Neural-network predictions for known or invented materials (not calculations):

film of TiN(001) on In$_2$O$_3$(01$\bar{1}$2) (corundum structure); ML-r²SCAN+rVV10 with HSE06 band edges; n-type Schottky barrier height -0.65 eV
film of CuPd(110) on HfO$_2$(100) (polar orthorhombic hafnia structure); ML-r²SCAN+rVV10 with HSE06 band edges; n-type Schottky barrier height 2.21 eV
film of Mg(0001) on YF$_3$(111) (β-YF3 type); ML-r²SCAN+rVV10 with HSE06 band edges; n-type Schottky barrier height 2.83 eV
film of TiN(001) on AlF$_3$(01$\bar{1}$2) (rhombohedral trifluoride type); ML-r²SCAN+rVV10 with HSE06 band edges; n-type Schottky barrier height 1.53 eV
film of CuZn(110) on LaInO$_3$(001) (orthorhombic perovskite type); ML-r²SCAN+rVV10 with HSE06 band edges; n-type Schottky barrier height 1.60 eV
film of Au(111) on CaZrO$_3$(001) (orthorhombic perovskite type); ML-r²SCAN+rVV10 with HSE06 band edges; n-type Schottky barrier height 2.66 eV
film of TiAl(101) on BaO-terminated BaSnO$_3$(001) (cubic perovskite type); ML-r²SCAN+rVV10 with HSE06 band edges; n-type Schottky barrier height -0.71 eV
film of Rh(111) on ZrO$_2$(100) (polar orthorhombic hafnia structure); ML-r²SCAN+rVV10 with HSE06 band edges; n-type Schottky barrier height 1.97 eV
film of Sn(100) on Hf-terminated SrHfO$_3$(010) (orthorhombic perovskite type); ML-r²SCAN+rVV10 with HSE06 band edges; n-type Schottky barrier height 2.28 eV
NiAl(110) on Pb-ended PbTiO3(100) (tetragonal perovskite structure); ML-r²SCAN+rVV10 with HSE06 band edges; n-type Schottky barrier height 1.00 eV
film of Sn(100) on LiF(001) (rock salt type); ML-r²SCAN+rVV10 with HSE06 band edges; n-type Schottky barrier height 6.21 eV
film of Tl(0001) on Ta$_2$O$_5$(110) (B-type pentoxide type); ML-r²SCAN+rVV10 with HSE06 band edges; n-type Schottky barrier height 1.62 eV
film of Al(001) on Sc$_2$Si$_2$O$_7$(110) (thortveitite type); ML-r²SCAN+rVV10 with HSE06 band edges; n-type Schottky barrier height 1.38 eV
film of Cu(001) on PbO(001) (litharge type); ML-r²SCAN+rVV10 with HSE06 band edges; n-type Schottky barrier height 0.65 eV
Al3Sc(111) on MgGa2O4(001) (spinel structure); ML-r²SCAN+rVV10 with HSE06 band edges; n-type Schottky barrier height 0.85 eV
film of Mg(0001) on Nb$_2$O$_5$(111) (B-type pentoxide type); ML-r²SCAN+rVV10 with HSE06 band edges; n-type Schottky barrier height 0.26 eV
film of Rh(001) on LaOBr(001) (matlockite type); ML-r²SCAN+rVV10 with HSE06 band edges; n-type Schottky barrier height 1.69 eV
Ga(010) on PbWO4(001) (scheelite structure); ML-r²SCAN+rVV10 with HSE06 band edges; n-type Schottky barrier height 1.18 eV
film of W(110) on ZnAl$_2$O$_4$(001) (spinel type); ML-r²SCAN+rVV10 with HSE06 band edges; n-type Schottky barrier height 2.36 eV
film of Pd(111) on Al$_2$O$_3$(0001) (corundum structure); ML-r²SCAN+rVV10 with HSE06 band edges; n-type Schottky barrier height 5.82 eV
film of Ag(001) on La$_2$SiO$_5$($\bar{1}$01) (X1 oxyorthosilicate type); ML-r²SCAN+rVV10 with HSE06 band edges; n-type Schottky barrier height 2.81 eV
film of Ga(010) on CaF$_2$(111) (fluorite type); ML-r²SCAN+rVV10 with HSE06 band edges; n-type Schottky barrier height 3.90 eV
film of Ga(010) on In$_2$O$_3$(01$\bar{1}$2) (corundum structure); ML-r²SCAN+rVV10 with HSE06 band edges; n-type Schottky barrier height -0.43 eV
film of Ir(111) on YTaO$_4$($\bar{1}$11) (M′-fergusonite type); ML-r²SCAN+rVV10 with HSE06 band edges; n-type Schottky barrier height 2.41 eV
film of Cr(110) on Y$_2$Si$_2$O$_7$(110) (thortveitite type); ML-r²SCAN+rVV10 with HSE06 band edges; n-type Schottky barrier height 1.89 eV
film of Rh(111) on ZnTiO$_3$(10$\bar{1}$4) (ilmenite type); ML-r²SCAN+rVV10 with HSE06 band edges; n-type Schottky barrier height 1.75 eV
film of Ca(001) on YF$_3$(001) (β-YF3 type); ML-r²SCAN+rVV10 with HSE06 band edges; n-type Schottky barrier height 2.26 eV
film of Cd(0001) on Ta$_3$N$_5$(011) (pseudobrookite type); ML-r²SCAN+rVV10 with HSE06 band edges; n-type Schottky barrier height -0.03 eV
NiAl(110) on Ga2O3(0001) (corundum structure); ML-r²SCAN+rVV10 with HSE06 band edges; n-type Schottky barrier height 0.93 eV
Au(111) on CaF2(111) (fluorite structure); ML-r²SCAN+rVV10 with HSE06 band edges; n-type Schottky barrier height 4.79 eV
film of Fe(110) on K-terminated KMgF$_3$(001) (cubic perovskite type); ML-r²SCAN+rVV10 with HSE06 band edges; n-type Schottky barrier height 4.22 eV
film of CuZn(110) on In$_2$O$_3$(01$\bar{1}$2) (corundum structure); ML-r²SCAN+rVV10 with HSE06 band edges; n-type Schottky barrier height -0.12 eV